Estimates for ideal, clean interfaces

ML-r²SCAN+rVV10 gives a Dy(0001) (P63/mmc)/KLaTe2(0001) (R-3m) junction (remark: this method failed a lab check: work of separation) a work of separation per unit area of 0.6 J m⁻².
ML-r²SCAN+rVV10 gives a ScPd3(110) (Pm-3m)/YPd3(100) (Pm-3m) junction a work of separation per unit area of 3.6 J m⁻².
ML-r²SCAN+rVV10 gives a NbB2(10-11) (P6/mmm)/NaCl(110) (Fm-3m) junction (remark: this method failed a lab check: work of separation) a work of separation per unit area of 0.5 J m⁻².
ML-r²SCAN+rVV10 predicts that a PtSi(101) (Pnma)/CdBr2(0001) (P63mc) [4H polytype] junction (remark: this method failed a lab check: work of separation) has a work of separation per unit area of 0.3 J m⁻².
ML-r²SCAN+rVV10 predicts that P-62m Pd2Si(0001) on R-3m SrSn2As2(0001) has a work of separation per unit area of 1.3 J m⁻².
ML-r²SCAN+rVV10 predicts that Cd(0001)/HfO2(111) (baddeleyite type) (remark: this method failed a lab check: a work of adhesion's change between two substrates) has an interface separation energy of 0.5 J m⁻².
ML-r²SCAN+rVV10 gives Fm-3m Co2FeAl(110) on Fd-3m Si(110) (remark: this method failed a lab check: work of separation) a work of separation per unit area of 3.6 J m⁻².
ML-r²SCAN+rVV10 gives Pm-3m ErMg(110) on P2/c ScTaO4(110) (remark: this method failed a lab check: work of separation) a work of separation per unit area of 2 J m⁻².
ML-r²SCAN+rVV10 predicts that a MgO(100) (Fm-3m)/SrO(100) (Fm-3m) junction has a work of separation per unit area of 0.5 J m⁻².
ML-r²SCAN+rVV10 predicts that C2/m NbTe2(20-1) on I41/amd CaCrO4(100) (remark: this method failed a lab check: work of separation) has a work of separation per unit area of 0.3 J m⁻².
ML-r²SCAN+rVV10 predicts that a CoPt(101) (P4/mmm)/CoGe(110) (C2/m) junction has a work of separation per unit area of 3.3 J m⁻².
ML-r²SCAN+rVV10 predicts that a Nb3Ge(100) (Pm-3n)/Fe(100) (Im-3m) junction has a work of separation per unit area of 3.7 J m⁻².
ML-r²SCAN+rVV10 gives an YMg(110) (Pm-3m)/InGaSb2(100) (P-4m2) [zincblende (110)] junction (remark: this method failed a lab check: work of separation) a work of separation per unit area of 1.7 J m⁻².
ML-r²SCAN+rVV10 gives a Pb(111) (Fm-3m)/Hf5Ge3(0001) (P63/mcm) junction a work of separation per unit area of 2.1 J m⁻².
ML-r²SCAN+rVV10 predicts that Pm-3m SrTl(100) on Pnma FeB(110) has a work of separation per unit area of 1.8 J m⁻².
ML-r²SCAN+rVV10 gives a NbTe4(110) (P4/mcc)/SnO(001) (P4/nmm) junction (remark: this method failed a lab check: work of separation) a work of separation per unit area of 0.2 J m⁻².
ML-r²SCAN+rVV10 gives a Ta2Ni(211) (I4/mcm)/W(110) (Im-3m) junction a work of separation per unit area of 5.4 J m⁻².
ML-r²SCAN+rVV10 predicts that an YB6(111) (Pm-3m)/TiS2(0001) (P-3m1) junction (remark: this method failed a lab check: work of separation) has a work of separation per unit area of 0.9 J m⁻².
ML-r²SCAN+rVV10 predicts that Ni(111)/Ga2O3(100) (β-gallia type) (remark: this method failed a lab check: a work of adhesion's change between two substrates) has an interface separation energy of 1.2 J m⁻².
ML-r²SCAN+rVV10 predicts that a Ru7B3(0001) (P63mc)/SrMoO4(001) (I41/a) junction (remark: this method failed a lab check: work of separation) has a work of separation per unit area of 1.4 J m⁻².
ML-r²SCAN+rVV10 predicts that Ir(111)/SnO2-ended cubic perovskite-type BaSnO3(001) (remark: this method failed a lab check: a work of adhesion's change between two substrates) has an interface separation energy of 2.1 J m⁻².
ML-r²SCAN+rVV10 gives a TaRu(101) (P4/mmm)/InGaAs2(112) (P-4m2) [zincblende (110)] junction (remark: this method failed a lab check: work of separation) a work of separation per unit area of 2.3 J m⁻².
ML-r²SCAN+rVV10 predicts that Ag(111)/M′-fergusonite-type YTaO4(010) (remark: this method failed a lab check: a work of adhesion's change between two substrates) has an interface separation energy of 0.6 J m⁻².
ML-r²SCAN+rVV10 gives P4/mmm TiAl(001) on F-43m CdS(100) (remark: this method failed a lab check: work of separation) a work of separation per unit area of 3.6 J m⁻².
ML-r²SCAN+rVV10 gives a TaB2(0001) (P6/mmm)/YSe(100) (Fm-3m) junction a work of separation per unit area of 2.6 J m⁻².
ML-r²SCAN+rVV10 gives Fe(110)/B-ended rhenium diboride-type ReB2(0001) (remark: this method has passed no lab check, and failed one on pairs that react) an interface separation energy of 4.8 J m⁻².
ML-r²SCAN+rVV10 predicts that a Hf5Te4(100) (I4/m)/Co2Si(100) (Pnma) junction has a work of separation per unit area of 2.9 J m⁻².
ML-r²SCAN+rVV10 predicts that Mg(0001)/anti-rutile-type Ti2N(101) (remark: this method has passed no lab check, and failed one on pairs that react) has an interface separation energy of 2.1 J m⁻².
ML-r²SCAN+rVV10 predicts that RuAl(110) on NiSi(210) (MnP structure) (remark: this method has passed no lab check, and failed one on pairs that react) has an interface separation energy of 3.7 J m⁻².
ML-r²SCAN+rVV10 predicts that a NbN(10-11) (P-6m2)/CaTi2O4(021) (Cmcm) junction has a work of separation per unit area of 3.7 J m⁻².
ML-r²SCAN+rVV10 gives a LaCu2(10-11) (P6/mmm)/Pd(100) (Fm-3m) junction a work of separation per unit area of 3.9 J m⁻².
ML-r²SCAN+rVV10 predicts that Cmc21 WP2(010) on Cmcm YGe(001) has a work of separation per unit area of 1.6 J m⁻².